Estimates, from a fitted model

Columns: ML-estimated highest zone-center phonon frequency [cm⁻¹]; ML-estimated formation enthalpy [eV/atom]; ML-estimated polycrystalline bulk modulus [GPa]; ML-estimated volume per atom [Å³]; ML-estimated Debye temperature θ_D [K]
BaHfGe3O9 (P-6c2, hexagonal) 924, -2.59, 100, 15.17, 393
FeHN2 1993, 0.00, 112, 9.09, 512
Cl3K7O2 304, -1.75, 21.0, 27.7, 255
Na2Ir0.61Ru0.39O3 626, -1.49, 89, 11.41, 357
CBrAs 1418, 0.54, 8.6, 27.8, 128
KZn6I14 198, -0.82, 13.4, 38.8, 123
C2Rb2Rh 1910, 0.01, 33.7, 26.0, 201
Bi0.1GaSb0.9 230, -0.19, 57, 28.8, 257
CsNiC2 1891, 0.13, 28.1, 25.4, 199
Gd0.2Ce0.8Te1.85 164, -1.52, 58, 31.0, 196
Pr2Sb5F21 575, -2.93, 31.8, 15.89, 245
PRhO4 (I4_1md, tetragonal) 1068, -1.78, 100, 11.23, 483
Tl3SbSe3 204, -0.35, 19.2, 29.5, 107
Sr2Fe0.8Ni0.2TeSe6 258, -0.99, 39.8, 26.3, 197
ErCoSe3 240, -1.18, 68, 20.5, 241
Si2NiAu 397, -0.24, 153, 14.45, 324
EuAlSiH 959, -0.53, 47.3, 18.63, 339
IrW2 219, -0.10, 355, 15.17, 364
La3HoB4O12 1303, -3.42, 131, 12.24, 454
TbTm2P2H3O11 2126, -2.90, 113, 10.85, 442
Fe1.091V0.25Al1.658O4 810, -2.77, 194, 9.83, 670
RbGa8 241, -0.13, 48.1, 21.9, 256
NaGeTe 227, -0.52, 25.4, 28.4, 188
Er2VS4 372, -1.96, 78, 20.7, 296